At the ML-r2SCAN+rVV10 with HSE06 band edges level, I-42d CuAlTe₂(110) contacted by P6₃/mmc Be(10-10) (remark: this method failed a lab check) shows a φBn of 1.3 eV.
At the ML-r2SCAN+rVV10 with HSE06 band edges level, F-43m AlAs(100) contacted by I-4 Ni₃P(110) (remark: this method failed a lab check) shows a φBn of 1.1 eV.
At the ML-r2SCAN+rVV10 with HSE06 band edges level, Cmcm MgTi₂O₅(001) contacted by P6₃/mmc Ti₂AlC(0001) (remark: this method failed a lab check) shows a φBn of 0.4 eV.
According to ML-r2SCAN+rVV10 with HSE06 band edges, P-3m1 BaMg₂P₂(0001) contacted by P-3m1 ZrTe₂(0001) (remark: this method failed a lab check) has a φBn of 1.5 eV.
At the ML-r2SCAN+rVV10 with HSE06 band edges level, Fm-3m Li₃Sb(111) contacted by Fm-3m NdSe(100) (remark: this method failed a lab check; 4f levels left out) shows a φBn of 0.3 eV.
According to ML-r2SCAN+rVV10 with HSE06 band edges, Fm-3m CaS(100) contacted by Pm-3m Ni₃Si(110) (remark: this method failed a lab check) has a φBn of 0.9 eV.
At the ML-r2SCAN+rVV10 with HSE06 band edges level, I4/mcm Ir3Si(001) on Fd-3m MgAl2O4(111) (remark: this method failed a lab check) shows a φBn of 3.3 eV.
At the ML-r2SCAN+rVV10 with HSE06 band edges level, P6/mmm ThNi2(10-11) on P-1 CaGe2O5(010) (remark: this method failed a lab check) shows a φBn of 0.5 eV.
At the ML-r2SCAN+rVV10 with HSE06 band edges level, Fm-3m GeTe(110) contacted by I4/m Ti₅Te₄(110) (remark: this method failed a lab check) shows a φBn of 0.1 eV.
At the ML-r2SCAN+rVV10 with HSE06 band edges level, P4mm BaTiO₃(110) contacted by Fd-3m LaMg₂(110) (remark: this method failed a lab check) shows a φBn of 0.0 eV.
According to ML-r2SCAN+rVV10 with HSE06 band edges, P4₁2₁2 SiO₂(101) contacted by C2/m CuAl(001) (remark: this method failed a lab check) has a φBn of 2.9 eV.
At the ML-r2SCAN+rVV10 with HSE06 band edges level, I-42d CuAlS₂(110) contacted by P4/mmm MnIr(101) (remark: this method failed a lab check) shows a φBn of 1.5 eV.
According to ML-r2SCAN+rVV10 with HSE06 band edges, Cmc2₁ Y₃GaO₆(110) contacted by Fm-3m Au(110) (remark: this method failed a lab check) has a φBn of 2.8 eV.
At the ML-r2SCAN+rVV10 with HSE06 band edges level, Fm-3m Pt(111) on F-43m BN(100), fit 2 (remark: this method failed a lab check) shows a φBn of 3.7 eV.
At the ML-r2SCAN+rVV10 with HSE06 band edges level, Immm Rb₂PdS₂(013) contacted by Fm-3m Pd(100), fit 2 (remark: this method failed a lab check) shows a φBn of 0.6 eV.
According to ML-r2SCAN+rVV10 with HSE06 band edges, Pm-3m SrTiO₃(110) contacted by Im-3m Nb(110) (remark: this method failed a lab check) has a φBn of 0.1 eV.